Calculated results with some random noise added

When a C-on-Al substitution next to a Ga-on-Al substitution in alpha-Al2O3 is calculated with approximate HSE (remark: C_Al–Ga_Al(-5) can rearrange into a lower defect; C_Al–Ga_Al(-5) has rearranged away from the named sites; the host may rearrange around C_Al–Ga_Al(-5); some electrons of C_Al–Ga_Al(-5) may be the host's own; C_Al–Ga_Al(-5) may not be converged; the host may rearrange around C_Al(-3); some electrons of Ga_Al(-2) may be the host's own), the binding energy of the complex ((C_Al-Ga_Al)^{5-} formed from C_Al^{3-} + Ga_Al^{2-}, positive = bound) is 1.88 eV.

When a Ti-on-Hf substitution next to the N interstitial in monoclinic HfO2 (P21/c) is calculated with approximate HSE (remark: Ti_Hf–N_i can rearrange into a lower defect; N_i can rearrange into a lower defect), the binding energy of the complex (neutral pair from neutral constituents, positive = bound) is 0.01 eV.

When a N-on-As substitution next to the Li interstitial in ZB GaAs is calculated with approximate HSE (remark: the host may rearrange around N_As–Li_i(-1)), the binding energy of the complex ((N_As-Li_i)^{1-} formed from N_As^{0} + Li_i^{1+} + 2 e⁻, positive = bound) is 0.38 eV.

We ran approximate HSE on an Al-on-Ga substitution next to a Li-on-Ga substitution in wurtzite GaN and found that its binding energy of the complex ((Al_Ga-Li_Ga)^{1-} formed from Al_Ga^{0} + Li_Ga^{1-}, positive = bound) is 0.27 eV.

We ran approximate HSE on a Sb-on-Sn substitution next to a vacant O site in rutile SnO2 (P42/mnm) and found that its binding energy of the complex ((Sb_Sn-Va_O)^{1+} formed from Sb_Sn^{1+} + Va_O^{0}, positive = bound) is 0.39 eV.

When N on O's site next to Si on Al's site in rhombohedral LaAlO3 (R-3c) is calculated with approximate HSE, the binding energy of the complex (Fermi energy at mid-gap, positive = bound) is 0.78 eV.

When the vacancy next to the H interstitial in diamond-cubic Ge (Fd-3m) is calculated with approximate HSE, the binding energy of the complex ((Va_Ge-H_i)^{0} formed from Va_Ge^{1-} + H_i^{1+}, positive = bound) is 1.99 eV.

We ran approximate HSE on an Al-on-Zr substitution next to a Mg-on-Zr substitution in monoclinic ZrO2 (P21/c) and found that its binding energy of the complex ((Al_Zr-Mg_Zr)^{3-} formed from Al_Zr^{1-} + Mg_Zr^{2-}, positive = bound) is -0.3 eV.

We ran approximate HSE on a Cd-on-Ga substitution next to a Si-on-Ga substitution in zinc-blende GaP and found that its binding energy of the complex (Fermi energy at the valence band edge, positive = bound) is 0.75 eV.

When Cl on S's site next to interstitial H in 2H-MoS2 (P63/mmc) is calculated with approximate HSE, the binding energy of the complex ((Cl_S-H_i)^{2+} formed from Cl_S^{1+} + H_i^{1+}, positive = bound) is -0.2 eV.

When an Al-on-Zn substitution next to a Sn-on-Zn substitution in wurtzite ZnO is calculated with approximate HSE, the binding energy of the complex ((Al_Zn-Sn_Zn)^{1+} formed from Al_Zn^{1+} + Sn_Zn^{1+} + e⁻, positive = bound) is 0.09 eV.

We ran approximate HSE on S on C's site next to Ti on Si's site in 4H-SiC (P63mc) and found that its binding energy of the complex ((S_C-Ti_Si)^{1+} formed from S_C^{1+} + Ti_Si^{0}, positive = bound) is 1.77 eV.